Estimated by a model fitted to DFT

{"formula": "alpha-quartz SiO2", "case": "nearest-neighbour configuration of a single Cu interstitial and As at a site normally held by O", "xc": "surrogate HSE06", "remark": "shallow levels aren't counted", "+3/+2 ionization level above the VBM [eV]": 0.67}
{"formula": "bixbyite In2O3", "case": "As on the O sublattice with the Si_In substitutional defect as its nearest neighbour", "xc": "ML-estimated HSE06", "remark": "shallow levels aren't counted", "transition level above valence band (+6/+4) [eV]": 0.88}
{"formula": "baddeleyite-type HfO2", "case": "Li on Hf's site next to interstitial F", "xc": "ML-estimated HSE06", "binding energy of the neutral pair [eV]": 0.63}
{"formula": "rutile SnO2", "sg": "P42/mnm", "case": "Zr substituting for Sn next to a H atom at an interstitial site", "xc": "ML-HSE06", "binding energy at E_F = the conduction band's bottom [eV]": 0.16}
{"formula": "InGaAs2", "case": "interstitial H atoms [-1], ordered zinc-blende", "xc": "ML-r2SCAN", "long-range migration barrier [eV]": 0.84}
{"formula": "β-Ga2O3", "case": "Mo_Ga-Li_i complex", "xc": "ML-predicted HSE06", "pair binding energy (Mo_Ga(+1) + Li_i(+1) → Mo_Ga–Li_i(+2)) [eV]": -0.35}
{"formula": "bulk 2H-MoS2", "case": "W atom at an interstitial site with charge 0", "xc": "ML-predicted r2SCAN", "diffusion barrier [eV]": 1.42}
{"formula": "Hf0.5Zr0.5O2 in hafnia's polar orthorhombic form, with Hf and Zr in alternate (001) planes", "case": "complex of Na at a Hf site and a Fe interstitial", "xc": "ML-HSE06", "Fermi-level-dependent binding energy at the host's own trapped hole's level [eV]": 0.59}
{"formula": "β-Si3N4", "case": "P_N-C_i complex", "xc": "ML-predicted HSE06", "binding energy associated with P_N(0) + C_i(0) → P_N–C_i(0) [eV]": 1.2}
{"formula": "4H-SiC", "sg": "P63mc", "case": "complex of gallium substituting for carbon and substitutional sulfur on the silicon sublattice", "xc": "ML-predicted HSE06", "pair binding energy at total charge +1 [eV]": 2.29}
{"formula": "ZrO2", "sg": "P42/nmc", "case": "Sn migration by the vacancy mechanism, tetragonal, on Zr's site, paired with a vacancy of Zr, charge -4", "xc": "ML-predicted HSE06", "long-range migration barrier [eV]": 2.98}
{"formula": "α-Al2O3", "sg": "R-3c", "case": "Mg on Al's site next to Mo on Al's site", "xc": "ML-HSE06", "binding energy (positive if they attract) (Mg_Al(-1) + Mo_Al(-2) → Mg_Al–Mo_Al(-3)) [eV]": -0.78}
{"formula": "bixbyite Y2O3", "case": "Cl_O with a neighbouring V_O in charge state +3", "xc": "ML-estimated r2SCAN", "migration barrier [eV]": 1.81}
{"formula": "wurtzite GaN", "sg": "P63mc", "case": "1NN complex of a single Li atom replacing Ga with the Y_Ga substitutional defect", "xc": "estimated HSE06", "remark": "shallow levels aren't counted", "+1/0 thermodynamic level below the CBM [eV]": 3.09}
{"formula": "wurtzite AlN", "case": "complex of Ca substituting for Al and substitutional Sn on the Al sublattice", "xc": "ML-HSE06", "remark": "shallow levels aren't counted", "+1/0 level relative to the VBM [eV]": 0.66}
{"formula": "sinoite (Si2N2O)", "case": "C at a N site next to Zn substituting for Si", "xc": "ML-HSE06", "remark": "shallow levels aren't counted", "E(+2/+1) − E_VBM [eV]": 0.74}
{"formula": "wurtzite BeO", "case": "single F atom replacing O directly beside La at a site normally held by Be", "xc": "surrogate HSE06", "binding energy of the complex formed via F_O(-3) + La_Be(-1) → F_O–La_Be(-4) [eV]": 3.18}
{"formula": "zinc-blende AlAs", "case": "substitutional Nb on the Al site and a vacancy left by a missing Al atom side by side", "xc": "estimated HSE06", "energy lowering upon pairing, Nb_Al(+1) + v_Al(-1) → Nb_Al–v_Al(0) [eV]": 1.27}
{"formula": "alpha-Ge", "case": "substitutional tellurium on the germanium sublattice beside sulfur substituting for germanium", "xc": "estimated HSE06", "association energy for S_Ge(0) + Te_Ge(+2) + 2 e⁻ → S_Ge–Te_Ge(0) [eV]": 1.67}
{"formula": "fluorite CaF2", "case": "C_Ca substitution paired with interstitial Na", "xc": "ML-HSE06", "remark": "shallow levels aren't counted", "ε(+3/+1) above the valence band maximum [eV]": 4.68}
{"formula": "quartz-type GeO2", "case": "diffusing As interstitials, q = +1", "xc": "ML-r2SCAN", "migration energy [eV]": 0.98}
{"formula": "rutile (TiO2)", "case": "C_O substitutional defect next to the N-on-O substitution", "xc": "estimated HSE06", "binding energy at E_F = the host's own trapped hole's level [eV]": -4.96}
{"formula": "GaSb", "sg": "F-43m", "case": "vanadium migration by the interstitial mechanism, zinc-blende, charge 0", "xc": "ML-r²SCAN", "migration barrier [eV]": 0.93}
{"formula": "diamond", "case": "Li_i interstitial beside Te in place of one C atom", "xc": "ML-HSE06", "stabilization energy of the pair in Te_C(0) + Li_i(0) → Te_C–Li_i(0) [eV]": 2.65}
{"formula": "zinc-blende GaAs", "case": "Be on Ga's site next to Ta on Ga's site", "xc": "surrogate HSE06", "equilibrium binding energy at mid-gap [eV]": 0.48}
{"formula": "h-BN", "sg": "P63/mmc", "case": "nearest-neighbour configuration of substitutional Mn on the B site and Si occupying one B site", "xc": "estimated HSE06", "binding energy of the neutral pair [eV]": 1.88}
{"formula": "zinc-blende BAs", "case": "vacant B site beside Al in place of one B atom", "xc": "ML-HSE06", "remark": "shallow levels aren't counted", "transition level for 0/-1 relative to the VBM [eV]": 0.63}
{"formula": "2H-WSe2", "sg": "P63/mmc", "case": "nearest-neighbor pair of a Mn_i interstitial and potassium in place of one tungsten atom", "xc": "surrogate HSE06", "remark": "shallow levels aren't counted", "0/-1 charge-state transition energy above the VBM [eV]": 0.99}
{"formula": "crystalline InGaZnO4, with Ga and Zn ordered in rows", "case": "extra N atom between lattice sites directly beside Na on the Zn sublattice", "xc": "ML-predicted HSE06", "equilibrium binding energy at the conduction band's bottom [eV]": -0.18}
{"formula": "ZnSe", "sg": "F-43m", "case": "Pt migration by the interstitial mechanism, zinc-blende, charge 0", "xc": "ML-r2SCAN", "rate-limiting migration barrier [eV]": 0.63}
{"formula": "LaAlO3", "case": "Hf(i) carrying total charge +2, rhombohedral", "xc": "ML-estimated r2SCAN", "migration barrier [eV]": 1.63}
{"formula": "zinc-blende InP", "case": "complex of Cu at an In site and a vacancy on the In site", "xc": "surrogate HSE06", "stabilization energy of the pair in Cu_In(0) + v_In(0) → Cu_In–v_In(0) [eV]": 1}